Approximate values: calculated results with some random noise added.

The table lists the approximate r2SCAN+rVV10 with HSE06 band edges electron injection barrier for I4/mmm Gd₂BiO₂(001) on a Cmc2₁ Bi₂SiO₅(100) substrate (remark: this method failed a lab check: a barrier's change between two metals on one substrate; 4f levels left out) as 1.02 eV.
Result for a complex of a molybdenum-for-indium substitution and a gallium-for-indium substitution in c-diindium trioxide, approximate HSE06 level, pair binding energy for neutral pair from neutral constituents (positive means attraction): -0.14 eV.
With the approximate r2SCAN+rVV10 with HSE06 band edges functional, the conduction band offset of the film with respect to the substrate for P4/nmm BaHI(001) on I-42m Cu2HgGeS4(001) works out to about 1.49 eV.
The approximate HSE06 result for the pair binding energy for neutral pair from neutral constituents (positive means attraction) of a complex of a niobium-for-hafnium substitution and a magnesium-for-hafnium substitution in monoclinic hafnium(IV) oxide is about 2.18 eV.
Estimated ΔE_seg (GaN bulk → interface) for substitutional Fe on the Al or Ga site at the Al₀.₂₅Ga₀.₇₅N/GaN(0001) heterointerface (impurity sheet density 2.85×10¹⁴ cm⁻²) (approximate r2SCAN): about 0.0 eV.
[approximate HSE06] The charge-state transition level (-/2-) under the CBM for B on C's site next to B on C's site in 4H-SiC (P63mc) is 1.05 eV.
The pair binding energy for (F_{O}–Hᵢ)′′ from F_{O}′ + Hᵢ′ (positive means attraction) for a complex of a hydrogen interstitial defect and a fluorine-for-oxygen substitution in monoclinic hafnium zirconate (Pc, atomically ordered alloy), according to approximate PBE0, is about 0.9 eV.
In the case of the junction between GaP₀.₆₂₅As₀.₃₇₅ and Cd₀.₁₈₇₅Zn₀.₈₁₂₅S (substrate: Al₀.₄₃₇₅Ga₀.₅₆₂₅P(110)) (remark: this method failed a lab check: barrier for electrons), the conduction band offset of the second layer with respect to the first layer from approximate HSE06 with spin–orbit coupling is about -0.1 eV.
Next is Cu as an interstitial at the interface of Al0.25Ga0.75N on GaN(0001) (0.95×10¹⁴ per cm²), where approximate r2SCAN puts the ΔE_seg (Al₀.₂₅Ga₀.₇₅N bulk → interface) at -0.01 eV.
The approximate HSE06 functional places the charge-state transition level (-/2-) under the CBM for Mg on C's site in C (Fd-3m) at 2.3 eV.
The approximate HSE06 data give the charge-state transition level (0/2-) under the CBM for a complex of a nitrogen-for-oxygen substitution and a fluorine-for-oxygen substitution in α-quartz silicon(IV) oxide (remark: F_O–N_O(0) has rearranged away from the named sites) as about 0.21 eV.
For the LaOBr/BiITe vdW heterojunction, the conduction band offset of the top layer with respect to the bottom layer expected from approximate r2SCAN+rVV10 with HSE06 band edges is about 2.6 eV.
